Estimated by a model fitted to DFT

{"compound": "AuSn4(010) on a LaSn3(110) substrate", "method": "estimated r2SCAN+rVV10", "interfacial work of separation [J/m2]": 1.11}
{"compound": "HfW2(111) on an YCu5(11-21) substrate", "method": "estimated r2SCAN+rVV10", "interfacial work of separation [J/m2]": 4.1}
{"compound": "Rh(111)–N-terminated TaN(11−21) (ε-TaN structure) interface", "method": "estimated r2SCAN+rVV10", "remark": "this method has passed no lab check, and failed one on pairs that react", "interfacial work of separation [J/m2]": 3.52}
{"compound": "P42/mnm TiO2(100) on R-3m Ba2PCl(10-14)", "method": "estimated r2SCAN+rVV10", "interfacial work of separation [J/m2]": 0.93}
{"compound": "P-3m1 Ag2BaS2(0001) on R-3m Bi2Te2Se(0001)", "method": "estimated r2SCAN+rVV10", "interfacial work of separation [J/m2]": 0.57}
{"compound": "Ir4Si5(001) on a V3Sn(111) substrate", "method": "estimated r2SCAN+rVV10", "interfacial work of separation [J/m2]": 4.51}
{"compound": "SrSn2As2(0001) on a SrZn2P2(0001) substrate", "method": "estimated r2SCAN+rVV10", "remark": "this method failed a lab check: work of separation", "interfacial work of separation [J/m2]": 0.79}
{"compound": "NaMgF3(101) on an AlGaN2(100) [wurtzite (11-20)] substrate", "method": "estimated r2SCAN+rVV10", "interfacial work of separation [J/m2]": 1.95}